Ta2Al2SiSnPt16 in No. 12 by ML-DFT (r2SCAN) -> direction-averaged coefficient of linear thermal expansion (CLTE) at 300 K 8.8 10⁻⁶/K
Cs(NH3)NH2 in Pnma by ML-r2SCAN, quasi-harmonic to first order -> average linear CTE at 300 K (r2SCAN) 33.3 10⁻⁶/K
magnesium zinc titanium arsenide MgZnTi2As4 in No. 82 by ML-r2SCAN+rVV10 -> direction-averaged coefficient of linear thermal expansion (CLTE) at 300 K 5.3 10⁻⁶/K
Cr-Ni compound CrNi3 in No. 221 by ML-DFT (r2SCAN) -> direction-averaged coefficient of linear thermal expansion (CLTE) at 300 K 11.3 10⁻⁶/K
ScZn2Ga in P3 by ML-r2SCAN, quasi-harmonic to first order -> average linear CTE at 300 K (r2SCAN) 16.7 10⁻⁶/K
tantalum chromium carbide TaCrC in No. 123 by ML-r2SCAN, quasi-harmonic to first order -> average linear CTE at 300 K (r2SCAN) 4.9 10⁻⁶/K
niobium vanadium sulfide NbVS3 in No. 2 by ML-r2SCAN+rVV10 -> direction-averaged coefficient of linear thermal expansion (CLTE) at 300 K 9.6 10⁻⁶/K
Pm-Nb-Cu compound PmNb7Cu in No. 12 by ML-DFT (r2SCAN) -> direction-averaged coefficient of linear thermal expansion (CLTE) at 300 K 7.7 10⁻⁶/K
vanadium telluride VTe in No. 2 by ML-DFT (r2SCAN) -> direction-averaged coefficient of linear thermal expansion (CLTE) at 300 K 14.0 10⁻⁶/K
DyGe2Ir7PtW5 in No. 71 by ML-r2SCAN, quasi-harmonic to first order -> average linear CTE at 300 K (r2SCAN) 6.6 10⁻⁶/K
Rb2Ti4O9 in C2/m by ML-r2SCAN, quasi-harmonic to first order -> average linear CTE at 300 K (r2SCAN) 9.0 10⁻⁶/K
yttrium silver selenide YAg3Se3 in No. 89 by ML-r2SCAN+rVV10 -> direction-averaged coefficient of linear thermal expansion (CLTE) at 300 K 13.5 10⁻⁶/K